Cs₄TeS₅ (Fd3̄m, no. 227); ML-hybrid DFT (HSE06); enthalpy of formation -0.83 eV atom⁻¹
N-terminated diamond (001) with a Co overlayer; ML-r2SCAN with HSE06 band edges (remark: this method failed a lab check); ΦBn 3.20 eV